At the ML-r2SCAN+rVV10 with HSE06 band edges level, a Pb(001) coating on HfGeO4(112) (scheelite structure) shows an electron barrier of 2.91 eV.
According to ML-r2SCAN+rVV10 with HSE06 band edges, a Cu(111) coating on CaO(110) (rock salt structure) has an electron barrier of 2.26 eV.
According to ML-r2SCAN+rVV10 with HSE06 band edges, a Mo(110) coating on Pb-terminated PbTiO3(100) (tetragonal perovskite structure) has an electron barrier of 0.69 eV.
At the ML-r2SCAN+rVV10 with HSE06 band edges level, Rh(001) on LaGaO3(100) (orthorhombic perovskite structure) shows an electron barrier of 2.38 eV.
According to ML-r2SCAN+rVV10 with HSE06 band edges, a Ru(0001) coating on LiTaO3(11−20) (lithium niobate structure) has an electron barrier of 1.68 eV.
At the ML-r2SCAN+rVV10 with HSE06 band edges level, a Cu3Au(111) coating on Si2N2O(110) (sinoite structure) shows an electron barrier of 4.34 eV.
At the ML-r2SCAN+rVV10 with HSE06 band edges level, a TiAl(101) coating on HfO2(−111) (baddeleyite structure) shows an electron barrier of 1.56 eV.
At the ML-r2SCAN+rVV10 with HSE06 band edges level, a Zn(0001) coating on In2O3(01−12) (corundum structure) shows an electron barrier of -0.23 eV.
According to ML-r2SCAN+rVV10 with HSE06 band edges, Pt3Sn(111) on PbWO4(101) (scheelite structure) has an electron barrier of 2.40 eV.
At the ML-r2SCAN+rVV10 with HSE06 band edges level, Re(0001) on LiGaO2(100) (β-NaFeO2 structure) shows an electron barrier of 1.60 eV.
According to ML-r2SCAN+rVV10 with HSE06 band edges, a Pd(001) coating on K-terminated KMgF3(001) (cubic perovskite structure) has an electron barrier of 5.69 eV.
At the ML-r2SCAN+rVV10 with HSE06 band edges level, a Rh(111) coating on CaF2(111) (fluorite structure) shows an electron barrier of 4.21 eV.
At the ML-r2SCAN+rVV10 with HSE06 band edges level, a Ti(0001) coating on NaF(001) (rock salt structure) shows an electron barrier of 1.82 eV.
At the ML-r2SCAN+rVV10 with HSE06 band edges level, a Cu(001) coating on Ga2O3(01−12) (corundum structure) shows an electron barrier of 1.34 eV.
At the ML-r2SCAN+rVV10 with HSE06 band edges level, V(110) on CdF2(110) (fluorite structure) shows an electron barrier of -0.07 eV.
At the ML-r2SCAN+rVV10 with HSE06 band edges level, a Cd(0001) coating on ZnTiO3(10−14) (ilmenite structure) shows an electron barrier of 0.87 eV.
According to ML-r2SCAN+rVV10 with HSE06 band edges, a NiAl(110) coating on SnO(001) (litharge structure) has an electron barrier of -0.28 eV.
According to ML-r2SCAN+rVV10 with HSE06 band edges, Al3Sc(111) on BaO-ended BaTiO3(001) (cubic perovskite structure) has an electron barrier of 0.27 eV.
At the ML-r2SCAN+rVV10 with HSE06 band edges level, a Co(0001) coating on KTaO3(110) (cubic perovskite structure) shows an electron barrier of -0.26 eV.
At the ML-r2SCAN+rVV10 with HSE06 band edges level, a Li(110) coating on ZrO2(001) (baddeleyite structure) shows an electron barrier of 0.58 eV.
At the ML-r2SCAN+rVV10 with HSE06 band edges level, a Pd(111) coating on SiC(110) (zinc blende structure) shows an electron barrier of 0.89 eV.
According to ML-r2SCAN+rVV10 with HSE06 band edges, Pt(001) on CaTiO3(001) (orthorhombic perovskite structure) has an electron barrier of 0.82 eV.
According to ML-r2SCAN+rVV10 with HSE06 band edges, a Nb(110) coating on ZrO2-terminated BaZrO3(001) (cubic perovskite structure) has an electron barrier of 0.86 eV.
At the ML-r2SCAN+rVV10 with HSE06 band edges level, an In(101) coating on Na2O(111) (antifluorite structure) shows an electron barrier of 1.45 eV.